Ba3Ag11 (space group Immm, No. 71) | ML-PBEsol | predicted E_gap 0.00 eV